Surrogate-model predictions

surrogate HSE06 gives La on W's site next to N on Se's site in 2H-WSe2 (P63/mmc) (remark: shallow levels aren't counted) a double acceptor level (−/2−) above E_v of 0.89 eV.
ML-estimated HSE06 predicts that a Mn atom occupying an Al lattice site adjacent to a H interstitial defect in wurtzite AlN (#186) (remark: shallow levels aren't counted) has a donor level (+/0) above E_v of 1.53 eV.
ML-HSE06 gives Lu on Si's site next to Mo on Si's site in ZrSiO4 (I41/amd) (remark: shallow levels aren't counted) an acceptor ionization energy (0/−) of 4.11 eV.
estimated HSE06 gives a Te atom occupying an O lattice site adjacent to a Be interstitial defect in θ-Al2O3 (remark: shallow levels aren't counted) a transition level (4+/2+) above E_v of 0.79 eV.
ML-predicted HSE06 predicts that interstitial C next to interstitial Fe in monoclinic ZrO2 (P21/c) (remark: shallow levels aren't counted) has a donor level (+/0) above E_v of 3.06 eV.
ML-HSE06 gives Ag on Si's site next to O on C's site in 4H-SiC (P63mc) (remark: shallow levels aren't counted) an acceptor ionization energy (0/−) of 1.59 eV.
estimated HSE06 predicts that a K atom occupying a Hf lattice site adjacent to a vanadium interstitial defect in monoclinic HfO2 (remark: shallow levels aren't counted) has a double acceptor level (−/2−) above E_v of 4.01 eV.
ML-estimated HSE06 predicts that a K atom occupying a Ga lattice site adjacent to a Ga vacancy in zinc-blende GaP (remark: shallow levels aren't counted) has an acceptor ionization energy (0/−) of 0.62 eV.